Neural-network predictions for materials that may not exist (not first-principles results).

We ran ML-r2SCAN+SOC on LiMgZnPS [P3m1, trigonal] and found that its valence-band spin-splitting constant is 0.085 eV Å.

We ran ML-r2SCAN+SOC on Rb2Na2Be3Zn3O12 [P-1, triclinic] and found that its valence-band spin-splitting constant is 0.000 eV Å.